- SrZrO3/SrSnO3 on Ba0.5Pb0.5TiO3(001): an ML model of a dielectric-dependent hybrid + spin-orbit coupling (remark: this method failed a lab check) conduction-band offset (SrSnO3 minus SrZrO3) -1.7 eV
- β-(AlxGa1−x)2O3 (x = 0.625)/β-Ga2O3 heterojunction, (−201) orientation, at the in-plane lattice constant of β-Ga2O3: an ML model of a dielectric-dependent hybrid + spin-orbit coupling (remark: this method failed a lab check) conduction-band offset (β-Ga2O3 minus β-Al1.25Ga0.75O3) -1.0 eV
- β-(AlxGa1−x)2O3 (x = 0.75)/β-Al0.75In0.5Ga0.75O3 heterojunction, (−201) orientation, at the in-plane lattice constant of β-Ga2O3: an ML model of a dielectric-dependent hybrid + spin-orbit coupling (remark: this method failed a lab check) conduction-band offset (β-Al0.75In0.5Ga0.75O3 minus β-Al1.5Ga0.5O3) -1.0 eV
- LaScO3/CaSn0.5Ge0.5O3 on Ba0.5Sr0.5ZrO3(001): an ML model of a dielectric-dependent hybrid + spin-orbit coupling (remark: this method failed a lab check) conduction-band offset (CaSn0.5Ge0.5O3 minus LaScO3) -2.8 eV
- PbHfO3/SrSnO3 heterojunction, (001) orientation, at the in-plane lattice constant of GdScO3: an ML model of a dielectric-dependent hybrid + spin-orbit coupling (remark: this method failed a lab check) conduction-band offset (SrSnO3 minus PbHfO3) -0.3 eV
- KNbO3/AgNbO3 heterojunction, (001) orientation, at the in-plane lattice constant of PbZrO3: an ML model of a dielectric-dependent hybrid + spin-orbit coupling (remark: this method failed a lab check) conduction-band offset (AgNbO3 minus KNbO3) 0.0 eV
- SrHfxGe1−xO3 (x = 0.5)/SrHfO3 heterojunction, (001) orientation, at the in-plane lattice constant of BiLuO3: an ML model of a dielectric-dependent hybrid + spin-orbit coupling (remark: this method failed a lab check) conduction-band offset (SrHfO3 minus SrHf0.5Ge0.5O3) -0.1 eV
- β-Al0.25In0.25Ga1.5O3/β-Al1.25In0.5Ga0.25O3 heterojunction, (010) orientation, at the in-plane lattice constant of β-Al0.5Ga1.5O3: an ML model of a dielectric-dependent hybrid + spin-orbit coupling (remark: this method failed a lab check) conduction-band offset (β-Al1.25In0.5Ga0.25O3 minus β-Al0.25In0.25Ga1.5O3) 0.4 eV
- β-AlIn0.5Ga0.5O3/β-Al0.5Ga1.5O3 on β-Al0.25Ga1.75O3(010): an ML model of a dielectric-dependent hybrid + spin-orbit coupling (remark: this method failed a lab check) conduction-band offset (β-Al0.5Ga1.5O3 minus β-AlIn0.5Ga0.5O3) 0.5 eV
- YScxIn1−xO3 (x = 0.25)/NaNbO3 heterojunction, (001) orientation, at the in-plane lattice constant of Ba0.5Sr0.5TiO3: an ML model of a dielectric-dependent hybrid + spin-orbit coupling (remark: this method failed a lab check) conduction-band offset (NaNbO3 minus YSc0.25In0.75O3) -2.3 eV
- Ba0.5Ca0.5Zr0.75Sn0.25O3/SrZrO3 heterojunction, (001) orientation, at the in-plane lattice constant of PbZr0.5Hf0.5O3: an ML model of a dielectric-dependent hybrid + spin-orbit coupling (remark: this method failed a lab check) conduction-band offset (SrZrO3 minus Ba0.5Ca0.5Zr0.75Sn0.25O3) 0.0 eV
- β-AlxIn1−xGaO3 (x = 0.75)/β-(AlxGa1−x)2O3 (x = 0.375) heterojunction, (010) orientation, at the in-plane lattice constant of β-AlIn0.5Ga0.5O3: an ML model of a dielectric-dependent hybrid + spin-orbit coupling (remark: this method failed a lab check) conduction-band offset (β-Al0.75Ga1.25O3 minus β-Al0.75In0.25GaO3) 0.2 eV
- NaxAg1−xNbO3 (x = 0.5)/NaSbO3 heterojunction, (001) orientation, at the in-plane lattice constant of GdScO3: an ML model of a dielectric-dependent hybrid + spin-orbit coupling (remark: this method failed a lab check) conduction-band offset (NaSbO3 minus Na0.5Ag0.5NbO3) -0.8 eV
- La0.5Bi0.5Ga0.5Y0.5O3/LaScO3 heterojunction, (001) orientation, at the in-plane lattice constant of Ba0.5Sr0.5ZrO3: an ML model of a dielectric-dependent hybrid + spin-orbit coupling (remark: this method failed a lab check) conduction-band offset (LaScO3 minus La0.5Bi0.5Ga0.5Y0.5O3) 1.6 eV
- LaScO3/BaSnO3 heterojunction, (001) orientation, at the in-plane lattice constant of PbZrO3: an ML model of a dielectric-dependent hybrid + spin-orbit coupling (remark: this method failed a lab check) conduction-band offset (BaSnO3 minus LaScO3) -3.5 eV
- PbTiO3/LaAl0.5Sc0.5O3 on LSAT(001): an ML model of a dielectric-dependent hybrid + spin-orbit coupling (remark: this method failed a lab check) conduction-band offset (LaAl0.5Sc0.5O3 minus PbTiO3) 2.8 eV
- BaTiO3/NaTaO3 heterojunction, (001) orientation, at the in-plane lattice constant of CaZr0.25Hf0.75O3: an ML model of a dielectric-dependent hybrid + spin-orbit coupling (remark: this method failed a lab check) conduction-band offset (NaTaO3 minus BaTiO3) 0.5 eV
- β-(InxGa1−x)2O3 (x = 0.25)/β-Al1.25In0.5Ga0.25O3 heterojunction, (001) orientation, at the in-plane lattice constant of β-Al0.25Ga1.75O3: an ML model of a dielectric-dependent hybrid + spin-orbit coupling (remark: this method failed a lab check) conduction-band offset (β-Al1.25In0.5Ga0.25O3 minus β-In0.5Ga1.5O3) 0.8 eV
- β-Ga2O3/β-AlxIn1−xGaO3 (x = 0.5) heterojunction, (010) orientation, at the in-plane lattice constant of β-Al0.5Ga1.5O3: an ML model of a dielectric-dependent hybrid + spin-orbit coupling (remark: this method failed a lab check) conduction-band offset (β-Al0.5In0.5GaO3 minus β-Ga2O3) -0.2 eV
- β-(AlxGa1−x)2O3 (x = 0.75)/β-Ga2O3 heterojunction, (−201) orientation, at the in-plane lattice constant of β-AlIn0.25Ga0.75O3: an ML model of a dielectric-dependent hybrid + spin-orbit coupling (remark: this method failed a lab check) conduction-band offset (β-Ga2O3 minus β-Al1.5Ga0.5O3) -1.2 eV
- β-Ga2O3/β-(AlxGa1−x)2O3 (x = 0.125) heterojunction, (001) orientation, at the in-plane lattice constant of β-Al1.25Ga0.75O3: an ML model of a dielectric-dependent hybrid + spin-orbit coupling (remark: this method failed a lab check) conduction-band offset (β-Al0.25Ga1.75O3 minus β-Ga2O3) 0.2 eV
- Y0.5Bi0.5ScO3/BaTiO3 on LaScO3(001): an ML model of a dielectric-dependent hybrid + spin-orbit coupling (remark: this method failed a lab check) conduction-band offset (BaTiO3 minus Y0.5Bi0.5ScO3) -1.6 eV
- BaSn0.5Ti0.5O3/KTa0.25Sb0.75O3 on PbZrO3(001): an ML model of a dielectric-dependent hybrid + spin-orbit coupling (remark: this method failed a lab check) conduction-band offset (KTa0.25Sb0.75O3 minus BaSn0.5Ti0.5O3) -2.4 eV
- β-AlInxGa1−xO3 (x = 0.25)/β-Al0.5In0.25Ga1.25O3 heterojunction, (010) orientation, at the in-plane lattice constant of β-In0.5Ga1.5O3: an ML model of a dielectric-dependent hybrid + spin-orbit coupling (remark: this method failed a lab check) conduction-band offset (β-Al0.5In0.25Ga1.25O3 minus β-AlIn0.25Ga0.75O3) -0.4 eV
- KNb0.5Sb0.5O3/NaSbO3 on SmScO3(001): an ML model of a dielectric-dependent hybrid + spin-orbit coupling (remark: this method failed a lab check) conduction-band offset (NaSbO3 minus KNb0.5Sb0.5O3) -1.8 eV
- β-Al0.25In0.5Ga1.25O3/β-(InxGa1−x)2O3 (x = 0.125) heterojunction, (−201) orientation, at the in-plane lattice constant of β-AlGaO3: an ML model of a dielectric-dependent hybrid + spin-orbit coupling (remark: this method failed a lab check) conduction-band offset (β-In0.25Ga1.75O3 minus β-Al0.25In0.5Ga1.25O3) 0.0 eV
- KTaxNb1−xO3 (x = 0.5)/LaAlxSc1−xO3 (x = 0.5) heterojunction, (001) orientation, at the in-plane lattice constant of Sr0.5Pb0.5HfO3: an ML model of a dielectric-dependent hybrid + spin-orbit coupling (remark: this method failed a lab check) conduction-band offset (LaAl0.5Sc0.5O3 minus KTa0.5Nb0.5O3) 2.8 eV
- AgSbO3/LaScO3 heterojunction, (001) orientation, at the in-plane lattice constant of Ba0.5Sr0.5Zr0.5Ti0.5O3: an ML model of a dielectric-dependent hybrid + spin-orbit coupling (remark: this method failed a lab check) conduction-band offset (LaScO3 minus AgSbO3) 3.9 eV
- β-AlxIn1−xGaO3 (x = 0.75)/β-AlxIn1−xGaO3 (x = 0.5) heterojunction, (010) orientation, at the in-plane lattice constant of β-Al0.5Ga1.5O3: an ML model of a dielectric-dependent hybrid + spin-orbit coupling (remark: this method failed a lab check) conduction-band offset (β-Al0.5In0.5GaO3 minus β-Al0.75In0.25GaO3) -0.7 eV
- β-AlxIn1−xGaO3 (x = 0.5)/β-Al0.5In0.25Ga1.25O3 heterojunction, (010) orientation, at the in-plane lattice constant of β-Al0.75In0.5Ga0.75O3: an ML model of a dielectric-dependent hybrid + spin-orbit coupling (remark: this method failed a lab check) conduction-band offset (β-Al0.5In0.25Ga1.25O3 minus β-Al0.5In0.5GaO3) 0.3 eV
- Ba0.5Sr0.5Hf0.75Ti0.25O3/Ba0.5Ca0.5Sn0.75Ti0.25O3 heterojunction, (001) orientation, at the in-plane lattice constant of LaAl0.5Ga0.5O3: an ML model of a dielectric-dependent hybrid + spin-orbit coupling (remark: this method failed a lab check) conduction-band offset (Ba0.5Ca0.5Sn0.75Ti0.25O3 minus Ba0.5Sr0.5Hf0.75Ti0.25O3) 0.3 eV
- β-Al1.5In0.25Ga0.25O3/β-Al0.75In0.5Ga0.75O3 heterojunction, (001) orientation, at the in-plane lattice constant of β-Al0.75Ga1.25O3: an ML model of a dielectric-dependent hybrid + spin-orbit coupling (remark: this method failed a lab check) conduction-band offset (β-Al0.75In0.5Ga0.75O3 minus β-Al1.5In0.25Ga0.25O3) -0.9 eV